Approximate values from a learned model for materials that may not exist (not simulated directly)

With ML-DFT-r2SCAN, we obtain for monoclinic Sc4TlSn2Pt9Rh8 in C2/m, no. 12 a bare plasma frequency ω_pl of 3.08 eV.
Calculations on tetragonal PrNiBi2 in P4/nmm, no. 129 with ML-DFT-r2SCAN yield a bare plasma frequency ω_pl of 4.03 eV.
With ML-DFT-r2SCAN, we obtain for tetragonal Li2AlZn26SiRu2 in P4/mmm, no. 123 a bare plasma frequency ω_pl of 4.51 eV.
With ML-DFT-r2SCAN, we obtain for tetragonal La2YSnO in P4/mmm, no. 123 a bare plasma frequency ω_pl of 3.97 eV.
With ML-DFT-r2SCAN, we obtain for YPtCu4 in F-43m a bare plasma frequency ω_pl of 4.49 eV.
Calculations on Ta4Mn3Au in P4/mmm with ML-DFT-r2SCAN yield a bare plasma frequency ω_pl of 3.73 eV.
With ML-DFT-r2SCAN, we obtain for orthorhombic Ca3RhBi3 in Cmcm, no. 63 a bare plasma frequency ω_pl of 2.64 eV.
Calculations on monoclinic La8AuZn2 in C2/m, no. 12 with ML-DFT-r2SCAN yield a bare plasma frequency ω_pl of 2.38 eV.
Calculations on orthorhombic KAg3Au2 in Cmmm, no. 65 with ML-DFT-r2SCAN yield a bare plasma frequency ω_pl of 5.77 eV.
With ML-r2SCAN, from the Fermi surface, we obtain for monoclinic Ta3Ge2 in P2_1, no. 4 an average plasma frequency of 2.90 eV.
Calculations on tetragonal SrTh2YIr in P4/mmm, no. 123 with ML-DFT-r2SCAN yield a bare plasma frequency ω_pl of 3.11 eV.
With ML-r2SCAN+rVV10, we obtain for monoclinic Np2AsS4 in Cc, no. 9 a bare plasma frequency ω_pl of 0.60 eV.